Estimates, from a fitted model

ML-estimated Poisson's ratio σ:
Na₂InI₅ is 0.31
BiS is 0.30
AlF is 0.23
Al₇Os₃ is 0.23
Cu2Ga0.11Ge0.89Se3 (space group Imm2) is 0.27
SrFe₁.₅Co₀.₅As₂ is 0.27
Ni2Tl is 0.36
Ti₆AlSi₀.₉₅Ga₀.₀₅C₄ is 0.18